Estimates for ideal, clean interfaces

Within ML-estimated r²SCAN+rVV10, trigonal La$_2$O$_3$(01$\bar{1}$1) with a tetragonal SnO$_2$(101) overlayer is found to have a W$_{sep}$ of 1.56 J m-2.
Within ML-estimated r²SCAN+rVV10, Be(0001) on top of YVO$_4$(100) (remark: this method failed a lab check: a work of adhesion's change between two substrates) is found to have a W$_{sep}$ of 0.7 J m-2.
Within ML-estimated r²SCAN+rVV10, orthorhombic perovskite NaMgF$_3$(101) with a cubic Ba$_3$SnO(100) overlayer (remark: this method failed a lab check: work of separation) is found to have a W$_{sep}$ of 1.15 J m-2.
monoclinic BaTi$_2$O$_5$(10$\bar{1}$) with a cubic ScF$_3$(110) overlayer was studied in ML-estimated r²SCAN+rVV10, where its W$_{sep}$ equals 1.34 J m-2.